Machine-learning estimates, not calculations

With ML-HSE06, we obtain for substitutional La on the Ga site as a nearest neighbour of Sr at a site normally held by Ga in zinc-blende GaAs a binding energy (positive if they attract) (between neutral defects) of 0.13 eV.
Calculations on the Ba_Hf-N_i complex in monoclinic HfO2 with ML-estimated HSE06 yield a binding energy (attraction positive) for Ba_Hf(0) + N_i(+3) → Ba_Hf–N_i(+3) of 1.14 eV.
Calculations on one K atom in an interstitial position directly beside the S-on-O substitution in θ-Al2O3 (C2/m) with ML-HSE06 yield a charge-conserving binding energy for S_O(0) + K_i(-1) → S_O–K_i(-1) of 0.55 eV.